Ba7PdY6O18 [#148] | ML-r2SCAN shifted to the HSE06 gap | predicted absorption onset energy minus bandgap 0.099 eV